{"compound": "a-Zr₀.₆Mg₀.₄O₁.₆/Si heterojunction", "method": "ML-r2SCAN with hybrid band edges", "remark": "a learned potential made the glass; this method failed a lab check", "electron barrier height [eV]": 1.47}